## C12H10CdN6O3 [#2]
ML-r2SCAN+rVV10 results
electron DOS mass mde: 8.0 mₑ

## C4H6AuClN2 [#2]
ML-r2SCAN+rVV10 results
electron DOS mass mde: 3.3 mₑ

## Sr2HgAs2 [Cmc21]
ML-r2SCAN+rVV10 results
electron DOS mass mde: 0.082 mₑ

## Na3PuMg2CuH7Cl4 [#10]
ML-DFT-r2SCAN results
electron DOS mass mde: 11.1 mₑ

## Cs2LiAlO3 [#67]
ML-DFT-r2SCAN results
electron DOS mass mde: 0.62 mₑ

## NaTl2In3I6 [#12]
ML-r2SCAN+rVV10 results
electron DOS mass mde: 0.59 mₑ

## NaBaIrH6 [F-43m]
ML-DFT-r2SCAN results
electron DOS mass mde: 1.41 mₑ

## Ba2SiSe4 [#11]
ML-r2SCAN+rVV10 results
electron DOS mass mde: 1.39 mₑ

## Sn16Li12S3 [#4]
ML-r2SCAN+rVV10 results
electron DOS mass mde: 0.91 mₑ

## ordered BeSe0.75S0.25 [#115]
ML-r2SCAN+rVV10 results
electron DOS mass mde: 0.54 mₑ

## C3H4KN9O3 [#2]
ML-r2SCAN+rVV10 results
electron DOS mass mde: 12.1 mₑ

## Rb6Sr3V3FeF21 [#1]
ML-r2SCAN+U results
electron DOS mass mde: 14.5 mₑ

## Mn2GeSe4 [#14]
ML-r2SCAN+rVV10 results
electron DOS mass mde: 1.73 mₑ

## SrSn(VO4)2 [#147]
ML-DFT-r2SCAN results
electron DOS mass mde: 6.0 mₑ

## Ca2CdSbP [#11]
ML-r2SCAN+rVV10 results
electron DOS mass mde: 1.04 mₑ

## CsAuSe3 [#15]
ML-r2SCAN+rVV10 results
electron DOS mass mde: 0.99 mₑ

## Fr3BeH5 [#140]
ML-DFT-r2SCAN results
electron DOS mass mde: 1.47 mₑ

## NdAg2AlO4 [#164]
ML-DFT-r2SCAN results
electron DOS mass mde: 0.57 mₑ

## CsRb2PaO4 [#63]
ML-DFT-r2SCAN results
electron DOS mass mde: 0.98 mₑ

## TbIn3F6 [#146]
ML-DFT-r2SCAN results
electron DOS mass mde: 1.14 mₑ

## CsLiAl2H8 [#148]
ML-DFT-r2SCAN results
electron DOS mass mde: 1.38 mₑ

## K2Na2Sm4Nb2O13 [#15]
ML-DFT-r2SCAN results
electron DOS mass mde: 6.7 mₑ

## Rb2Pd(CO2)2Cl2 [#64]
ML-DFT-r2SCAN results
electron DOS mass mde: 8.2 mₑ

## SrLiRhCl3F3 [P-31c]
ML-DFT-r2SCAN results
electron DOS mass mde: 12.6 mₑ

## LuIn2Se4 [#126]
ML-r2SCAN+rVV10 results
electron DOS mass mde: 0.60 mₑ

## NaLa2OsO6 [P21/c]
ML-DFT-r2SCAN results
electron DOS mass mde: 4.8 mₑ

## RbSc(IO3)4 [Cc]
ML-r2SCAN+rVV10 results
electron DOS mass mde: 3.2 mₑ

## C8H6FN3O2 [#2]
ML-r2SCAN+rVV10 results
electron DOS mass mde: 6.5 mₑ

## La2Cr3BiF15 [#15]
ML-r2SCAN+U results
electron DOS mass mde: 7.3 mₑ

## V4Cr9Co3As8O48 [#6]
ML-r2SCAN+U results
electron DOS mass mde: 6.9 mₑ

## Rb3Sn3PaS8 [R-3m]
ML-r2SCAN+rVV10 results
electron DOS mass mde: 6.5 mₑ

## Ba5P2OS [#36]
ML-r2SCAN+rVV10 results
electron DOS mass mde: 0.48 mₑ